Values estimated by a neural network for materials that may not exist (not calculations).

Task: estimate the ML-r2SCAN result for YScTaC3 in Pm.
Answer: CIELAB lightness L* 70

Q: What does ML-r2SCAN give for Ba₂Y₇Ir in P-4m2, No. 115?
A: The imaginary part of the interband dielectric function at 0.5 eV is 53.

Q: What does ML-r2SCAN give for Ca₃SnF₂ in Cmcm, No. 63 (300 K)?
A: The off-diagonal contribution to lattice thermal conductivity in percent is 11.

Task: estimate the ML-r2SCAN result for Cr₃CoS₆ in R3, No. 146.
Answer: min. plasma freq. 0.7 eV

Q: What does ML-r2SCAN give for ZnPt₂Bi₂ in P2₁/m, No. 11?
A: The imaginary part of the interband dielectric function at 1.5 eV is 28.

Task: estimate the ML-r2SCAN result for EuGeOS in P6₃mc, No. 186.
Answer: cell volume per atom 20 A^3/atom

Task: estimate the ML-r2SCAN shifted to the HSE06 gap + spin-orbit coupling result for Ca₅BiSbO₂ in P4/mmm, No. 123.
Answer: limiting efficiency of a 0.5-micrometre-thick solar cell based on the direct absorption spectrum 20 %

Task: estimate the ML-r2SCAN result for Sr₇ZrSi₆O₂₁ in I4mm, No. 107 (300 K).
Answer: frequency at 90% cumulative lattice thermal conductivity 341 1/cm